Approximate values from a learned model for real and hypothetical materials (not calculations):

Crystal, Space group, System, Functional, Result
iridium(III) selenide, Pbcn, T/K = 300, ML-DFT-r2SCAN, phonon thermal conductivity of the isotopically pure crystal 15.9 W/m-K
BaPdO3, C2/c, at 300 K, ML-DFT-r2SCAN, phonon thermal conductivity of the isotopically pure crystal 5.8 W/m-K
KAlSe2, P-4m2, T/K = 300, ML-r2SCAN+rVV10, phonon thermal conductivity of the isotopically pure crystal 4.1 W/m-K
Hf2Sc2NbO9, P1, -, ML-DFT-r2SCAN, "lattice contribution to the thermal conductivity at room temperature (directional average, single isotope per element, r2SCAN + BTE) 5.4 W/m-K"
SrTi(PO4)2, C2/c, T/K = 300, ML-DFT-r2SCAN, phonon thermal conductivity of the isotopically pure crystal 2.69 W/m-K
Na2Sr7O8, P-3m1, T/K = 300, ML-DFT-r2SCAN, phonon thermal conductivity of the isotopically pure crystal 4.5 W/m-K
FeSiMoO6, P4_2nm, T/K = 300, ML-r2SCAN+U, phonon thermal conductivity of the isotopically pure crystal 14.1 W/m-K
Ba6Mg11F34, P-1, temperature: 300, ML-DFT-r2SCAN, "lattice contribution to the thermal conductivity at room temperature (directional average, single isotope per element, r2SCAN + BTE) 1.65 W/m-K"
Rb2ThS3, C2/m, at 300 K, ML-r2SCAN+rVV10, phonon thermal conductivity of the isotopically pure crystal 1.89 W/m-K
CsGd2AgS4, Cmcm, T/K = 300, ML-DFT-r2SCAN, phonon thermal conductivity of the isotopically pure crystal 2.13 W/m-K
DyNaO2, R-3m, -, ML-DFT-r2SCAN, "lattice contribution to the thermal conductivity at room temperature (directional average, single isotope per element, r2SCAN + BTE) 8.3 W/m-K"
Y6SeO12, R-3, T/K = 300, ML-DFT-r2SCAN, phonon thermal conductivity of the isotopically pure crystal 5.9 W/m-K
BMo3Cr4O12, Im-3, T/K = 300, ML-r2SCAN+U, phonon thermal conductivity of the isotopically pure crystal 22.0 W/m-K
monosodium phosphoramidate, R-3, T/K = 300, ML-DFT-r2SCAN, phonon thermal conductivity of the isotopically pure crystal 2.59 W/m-K
MnHfBr6, P-31c, T/K = 300, ML-r2SCAN+U+rVV10, phonon thermal conductivity of the isotopically pure crystal 0.99 W/m-K
Cr2BiSb3S12, R3, T/K = 300, ML-r2SCAN+rVV10, phonon thermal conductivity of the isotopically pure crystal 4.2 W/m-K
LuNiSb, P2_1, T/K = 300, ML-DFT-r2SCAN, phonon thermal conductivity of the isotopically pure crystal 5.6 W/m-K
CuMn2(PS4)3, P-1, T/K = 300, ML-r2SCAN+U, phonon thermal conductivity of the isotopically pure crystal 1.83 W/m-K
Ba3Th2CuTe9Mo, Pnma, T/K = 300, ML-r2SCAN+rVV10, phonon thermal conductivity of the isotopically pure crystal 0.67 W/m-K
CdBe4Se5, I-4m2, temperature: 300, ML-r2SCAN+rVV10, "lattice contribution to the thermal conductivity at room temperature (directional average, single isotope per element, r2SCAN + BTE) 15.2 W/m-K"
Cd2SbI, Pna2_1, -, ML-r2SCAN+rVV10, "lattice contribution to the thermal conductivity at room temperature (directional average, single isotope per element, r2SCAN + BTE) 0.42 W/m-K"
LiAgIn2Te4, I-42m, -, ML-DFT-r2SCAN, "lattice contribution to the thermal conductivity at room temperature (directional average, single isotope per element, r2SCAN + BTE) 2.72 W/m-K"
Zn3Sn2P4S, I-4m2, temperature: 300, ML-r2SCAN+rVV10, "lattice contribution to the thermal conductivity at room temperature (directional average, single isotope per element, r2SCAN + BTE) 28.9 W/m-K"
AgFeSe2, I-42d, -, ML-r2SCAN+D4, "lattice contribution to the thermal conductivity at room temperature (directional average, single isotope per element, r2SCAN + BTE) 0.87 W/m-K"
Ag3Nb7O19, P6_3/m, -, ML-DFT-r2SCAN, "lattice contribution to the thermal conductivity at room temperature (directional average, single isotope per element, r2SCAN + BTE) 1.40 W/m-K"
Ca3MnO4, R-3m, T/K = 300, ML-DFT-r2SCAN, phonon thermal conductivity of the isotopically pure crystal 6.0 W/m-K
CaZn4Cd4Hg7Se16, P2_1, temperature: 300, ML-r2SCAN+rVV10, "lattice contribution to the thermal conductivity at room temperature (directional average, single isotope per element, r2SCAN + BTE) 0.41 W/m-K"
ordered Sn0.5Si2.5C2, I-4, temperature: 300, ML-DFT-r2SCAN, "lattice contribution to the thermal conductivity at room temperature (directional average, single isotope per element, r2SCAN + BTE) 84 W/m-K"
lanthanum zirconate, C2/m, T/K = 300, ML-DFT-r2SCAN, phonon thermal conductivity of the isotopically pure crystal 4.5 W/m-K
Sr3Tl2P4, Pnnm, T/K = 300, ML-r2SCAN+rVV10, phonon thermal conductivity of the isotopically pure crystal 2.11 W/m-K
Cs2ZnSiTe4, P21, -, ML-DFT-r2SCAN, "lattice contribution to the thermal conductivity at room temperature (directional average, single isotope per element, r2SCAN + BTE) 0.34 W/m-K"
Ba2Na9PIrO11, Pmna, -, ML-DFT-r2SCAN, "lattice contribution to the thermal conductivity at room temperature (directional average, single isotope per element, r2SCAN + BTE) 1.49 W/m-K"